Surrogate-model predictions

ML-predicted hybrid DFT (HSE06) gives Ge on Si's site next to interstitial Na in 4H-SiC (space group P63mc) a complex binding energy (energy released on pairing) for neutral pair from neutral constituents of 0.09 eV.
estimated hybrid DFT (HSE06) gives In on Hf's site next to interstitial Be in monoclinic HfO2 (space group P21/c) a complex binding energy (energy released on pairing) for In_Hf⁻¹ + Be_i⁻² -> (In_Hf–Be_i)⁻³ of 0.07 eV.